{"compound": "Sr₂TiSnO₆", "space_group": "Fm-3m, #225", "method": "ML-HSE06", "magnetic moment [μB/atom]": 0.00}